Approximate values from a learned model for materials that may not exist (not first-principles results):

amorphous Y41Al40Si11Ta8 oxide; ML-r2SCAN (remark: a learned potential made the glass); formation energy per atom -3.38 eV/atom
amorphous gallium-arsenic-tellurium-sulfur (12 at.% Ga, 9 at.% As, 55 at.% Te and 24 at.% S); ML-r²SCAN+D3 (remark: a learned potential made the glass); formation energy per atom -0.12 eV/atom
amorphous (Al₀.₈₆Y₀.₁₄)₂O₃; ML-r2SCAN (remark: a learned potential made the glass); formation energy per atom -3.22 eV/atom
amorphous germanium-antimony-tellurium-selenium (45 at.% Ge, 9 at.% Sb, 7 at.% Te and 39 at.% Se); ML-r²SCAN+D3 (remark: a learned potential made the glass); formation energy per atom -0.07 eV/atom
amorphous germanium-arsenic-antimony-tellurium-selenium (9 at.% Ge, 30 at.% As, 16 at.% Sb, 22 at.% Te and 23 at.% Se); ML-r²SCAN+D3 (remark: a learned potential made the glass); formation energy per atom 0.01 eV/atom
amorphous As10Mg11Te79; ML-r²SCAN+D3 (remark: a learned potential made the glass); formation energy per atom -0.04 eV/atom
amorphous La₁₉.₃Si₁₉.₃O₄₉.₁N₁₂.₃; ML-r2SCAN (remark: a learned potential made the glass); formation energy per atom -2.97 eV/atom
amorphous gallium-arsenic (63 at.% Ga and 37 at.% As); ML-r²SCAN+D3 (remark: a learned potential made the glass); formation energy per atom -0.40 eV/atom
amorphous silicon-arsenic-antimony-tellurium-selenium (6 at.% Si, 11 at.% As, 6 at.% Sb, 17 at.% Te and 60 at.% Se); ML-r²SCAN+D3 (remark: a learned potential made the glass); formation energy per atom -0.06 eV/atom
amorphous Si-Sr-Mg-O (cation ratio Si:Sr:Mg = 57:32:11); ML-r2SCAN (remark: a learned potential made the glass); formation energy per atom -3.08 eV/atom
amorphous As65Y26La9 oxynitride with 36% N; ML-r2SCAN (remark: a learned potential made the glass); formation energy per atom -1.93 eV/atom
amorphous As58Si7Se35; ML-r²SCAN+D3 (remark: a learned potential made the glass); formation energy per atom -0.02 eV/atom
amorphous Si10S90; ML-r²SCAN+D3 (remark: a learned potential made the glass); formation energy per atom -0.16 eV/atom
amorphous germanium-antimony-tellurium-selenium (34 at.% Ge, 15 at.% Sb, 15 at.% Te and 36 at.% Se); ML-r²SCAN+D3 (remark: a learned potential made the glass); formation energy per atom -0.06 eV/atom
amorphous Si-Mg-Al-O (cation ratio Si:Mg:Al = 72:20:8); ML-r2SCAN (remark: a learned potential made the glass); formation energy per atom -2.92 eV/atom
amorphous germanium-antimony-sulfur (6 at.% Ge, 24 at.% Sb and 70 at.% S); ML-r²SCAN+D3 (remark: a learned potential made the glass); formation energy per atom -0.14 eV/atom
amorphous Al-Si-Ti-O (cation ratio Al:Si:Ti = 50:39:11); ML-r2SCAN (remark: a learned potential made the glass); formation energy per atom -3.03 eV/atom
amorphous Al45Y25Si16Ta14 oxide; ML-r2SCAN (remark: a learned potential made the glass); formation energy per atom -3.25 eV/atom
amorphous As27Si13Ga10S50; ML-r²SCAN+D3 (remark: a learned potential made the glass); formation energy per atom -0.36 eV/atom
amorphous Si₂₀.₄Ta₁₀.₂Al₃.₄O₅₄.₇N₁₁.₂; ML-r2SCAN (remark: a learned potential made the glass); formation energy per atom -2.55 eV/atom
amorphous Ta-Ge-O (cation ratio Ta:Ge = 63:37); ML-r2SCAN (remark: a learned potential made the glass); formation energy per atom -2.63 eV/atom
amorphous Si55As23S19Se3; ML-r²SCAN+D3 (remark: a learned potential made the glass); formation energy per atom -0.26 eV/atom
amorphous germanium-arsenic-tellurium (27 at.% Ge, 17 at.% As and 56 at.% Te); ML-r²SCAN+D3 (remark: a learned potential made the glass); formation energy per atom 0.08 eV/atom
amorphous Al-Si-Ta-Sc-O (cation ratio Al:Si:Ta:Sc = 41:27:20:12); ML-r2SCAN (remark: a learned potential made the glass); formation energy per atom -3.09 eV/atom